Approximate values from a learned model for known or invented materials.

| compound | space group | case | theory | remark | result |
|---|---|---|---|---|---|
| Ca5PbS6 | C2/m | - | ML-HSE | - | ε_inf 5.2 |
| GeInO6Sb | P4_2nm | - | ML-DD-r2SCANH with spin-orbit coupling | - | predicted band gap 3.8 eV |
| amorphous 62.4TiO2-30.1SiO2-7.5La2O3 (mol%) | - | - | ML-r2SCAN+rVV10 | a learned potential made the glass | formation energy E_f -3.3 eV per atom |
| Sr4Al6O13 | I-43m | - | ML-r2SCAN, quasi-harmonic to first order | - | r2SCAN-calculated average linear thermal expansivity at room temperature 2 10⁻⁶/K |
| Bi2Mo3O12 | P21/c | Be on Bi's site | an ML model of the study of a defect (r2SCAN, against HSE06's band edges) | further charges may be stable | defect formation energy for a midgap Fermi level, minimized over the allowed atomic chemical potentials 1.9 eV |
| NbNi2Te2 | Pnma | - | ML-r²SCAN | - | predicted band gap 0.0 eV |
| Ti3Ir/ZrO2 gate stack, with 7 interfacial O atoms per nm² | - | - | ML-r²SCAN | a learned potential made the glass | work of adhesion Wad for rigid separation 3.9 J m⁻² |
| Cu2S4Th | I4_1/a | - | ML-r2SCAN+U | - | bulk modulus K 91 GPa |
| LaNiIrGe2 | I-4m2 | - | ML-r²SCAN | - | bulk modulus K 122 GPa |
| β-Al1.25In0.25Ga0.5O3/β-Al0.75In0.25GaO3 heterojunction, strained to β-Al0.5Ga1.5O3 (001) | - | - | an ML model of a dielectric-dependent hybrid+SOC | this method failed a lab check | barrier height for holes going from β-Al1.25In0.25Ga0.5O3 to β-Al0.75In0.25GaO3 -0.2 eV |
| Ca2F8LaNa | I4/mmm | - | ML-r²SCAN | - | ε_inf 2.2 |
| Co2Cu9Fe7Mo3Pd9 | Cmmm | - | ML-r²SCAN | - | bulk modulus K 183 GPa |
| Ba0.5Sr0.5HfO3/SrHf0.5Sn0.5O3 on LaScO3(001) | - | - | an ML model of a dielectric-dependent hybrid+SOC | this method failed a lab check | barrier height for holes going from Ba0.5Sr0.5HfO3 to SrHf0.5Sn0.5O3 0.2 eV |
| SrSnO3/SrTiO3 on NdScO3(001) | - | - | an ML model of a dielectric-dependent hybrid+SOC | this method failed a lab check | barrier height for electrons going from SrSnO3 to SrTiO3 -0.1 eV |
| Cr2In2O7 | C2/m | - | ML-r2SCAN+U+rVV10 | - | enthalpy of formation -1.9 eV per atom |
| Mg2S8TiY3 | R-3m | - | ML-r²SCAN | without LO-TO splitting | maximum zone-center phonon frequency (no LO-TO splitting) 355 cm⁻¹ |
| InLiOS | P4/nmm | - | ML-DD-RSH-CAM with spin-orbit coupling | - | predicted band gap 3.0 eV |
| In10MgPdZr6 | P3m1 | - | ML-r²SCAN | - | bare plasma frequency ωpl 2.3 eV |
| amorphous In16Se79S5 | - | - | ML-r2SCAN with HSE06's shift | a learned potential made the glass; this method failed a lab check | predicted Tauc bandgap Eg 1.3 eV |
| P4mm PbTiO3(100) on Fm-3m BaTe(100) | - | - | ML-r2SCAN+rVV10 with HSE06 band edges | - | barrier height for holes going from PbTiO3 to BaTe -1.8 eV |
| HfTiZnZr | P4mm | - | ML-r²SCAN | - | bulk modulus K 105 GPa |
| a-Si0.76Al0.24O1.414N0.31 | - | - | ML-HSE | a learned potential made the glass | predicted Eg including tail states 5.0 eV |
| CuZn (110) deposited on KTaO3 (110) | - | - | ML-r2SCAN+rVV10 with HSE06 band edges | - | electron barrier height -0.3 eV |
| a-Ge9Se81Te10 | - | - | ML-r²SCAN | a learned potential made the glass | static dielectric constant 10 |